# Estimates from a network trained on simulations for materials that may not exist (not first-principles results)

RhIn3 [P-1]; ML-r²SCAN; estimated band gap 0.00 eV
ScSiO2N [P63cm], (21-30) slab; ML-r²SCAN; surface energy 1.51 J/m2
La9Co6Ge10 [P-3m1], (0001) slab; ML-r²SCAN; adsorption energy of COOH by r2SCAN -2.23 eV
PtCoO2(01−12) with a Bi(0001) overlayer; ML-r2SCAN+rVV10 (remark: this method failed a lab check); work of separation 0.93 J/m²